ML-r²SCAN+rVV10 with HSE06 band edges gives the 1L WS₂/Sc(0001) interface (remark: this method failed a lab check) an electron Schottky barrier of 0.62 eV.